The following values are all machine-learning estimates of the named functional's results, rather than calculations or measurements. Some random noise has been added.

ML-predicted r2SCAN+rVV10 predicts the relaxed adhesion energy (work per area to split the interface, minimized over which surface keeps the impurity) for the Bi(0001)/Sc-ended ScB2(0001) (aluminium diboride structure) junction incorporating S impurities at 9.9e14 cm⁻² (remark: this method has passed no lab check, and failed one on pairs that react) to be about 0.5 J/m2.
The ML-predicted r2SCAN data give the impurity-modified work of separation for the Be(0001)/B-ended NbB2(0001) (aluminium diboride structure) junction incorporating 6.9 atoms of B per square nanometre (remark: not checked against measurements) as 1.5 J/m2.
The relaxed separation work (lower of the values for leaving the impurity on the film or on the substrate) for Sn(100) deposited over 2.9 H atoms per square nanometre on B-ended ScB2(11-21) (aluminium diboride structure) (remark: this method has passed no lab check, and failed one on pairs that react), according to ML-predicted r2SCAN+rVV10, is 1.5 J/m².
Here the relaxed work of separation (cost per unit area of detaching the film, with the impurity on the more favourable face) for the Ag(001)/tetragonal zirconia-type ZrO2(101) junction incorporating an amount of S equivalent to 0.53 ML (remark: this method failed a lab check: a work of adhesion's change between two substrates) is given by ML-predicted r2SCAN+rVV10 as about 0.51 J/m².
The ML-predicted r2SCAN number for the relaxed film-substrate work of separation of Sc(0001) on In2O3(110) (bixbyite structure) with 1.0e15 atoms/cm² of B trapped beneath the film (remark: not checked against measurements) is 4.2 J/m2.
Entry for Os(0001) on Pt-ended delafossite-type PtCoO2(0001) with B at 12.5 atoms per nm² trapped beneath the film (remark: this method has passed no lab check, and failed one on pairs that react): ML-predicted r2SCAN+rVV10 relaxed adhesion energy (work per area to split the interface, minimized over which surface keeps the impurity) = about 5.2 J/m².
For rock salt-type LiF(110) coated with Mg(0001), with Mn at a coverage of 0.44 ML at the boundary (remark: not checked against measurements), the relaxed separation energy per unit area expected from ML-predicted r2SCAN is about 1.0 J/m2.
Checked the ML-predicted r2SCAN relaxed work of adhesion for Ru(0001)/tugarinovite-type MoO2(010) with 2.5e14 atoms/cm² of O between film and substrate (remark: not checked against measurements) and got 1.04 J/m2.
The ML-predicted r2SCAN prediction for the relaxed work of separation (cost per unit area of detaching the film, with the impurity on the more favourable face) of the Fe(110)/PdCoO2(01-12) (delafossite structure) interface after the addition of 0.13 ML of Cr (remark: not checked against measurements) is about 2.8 J/m2.
At the ML-predicted r2SCAN level, the work of adhesion (energy per area to part the interface into relaxed surfaces, leaving the impurity where the energy is lower) for Ag(001) on corundum-type In2O3(0001) with Al at 0.60 monolayer coverage where the two meet (remark: not checked against measurements) is 1.53 J/m².
Note that the ML-predicted r2SCAN+rVV10 relaxed separation work (lower of the values for leaving the impurity on the film or on the substrate) for an overlayer of W(110) on rock salt-type HfN(110) with H at an areal density of 12.7 nm^-2 at the buried interface (remark: this method has passed no lab check, and failed one on pairs that react) is 2.9 J/m2.
